Properties predicted by machine learning for materials that may not exist (not calculations)

With ML-r²SCAN with HSE06 band edges, we obtain for the NbGa3/c-BN (001) metal-semiconductor junction (remark: this method failed a lab check) an electron barrier height of 3.10 eV.
Calculations on the Ti2AlC/AlN (0001) metal-semiconductor junction with ML-r²SCAN with HSE06 band edges (remark: this method failed a lab check) yield an electron barrier height of 3.20 eV.